Machine-learning estimates, not calculations

Q: What does ML-HSE06 give for the N_i–Sc_Si complex in 4H-silicon carbide [#186] (remark: shallow levels aren't counted)?
A: The (+/0) donor level above the valence band is 0.62 eV.

Task: estimate the ML-predicted HSE06 result for the Zn_Al–Sn_Al complex in sapphire (alumina) (remark: shallow levels aren't counted).
Answer: (0/2−) transition level above the valence band 6.29 eV